Crystal  Functional  Remark  W_sep [J m⁻²]
TaN(10-10) [P-62m]/cubic ThN(100) stack  ML-r²SCAN+rVV10  this method failed a lab check  3.54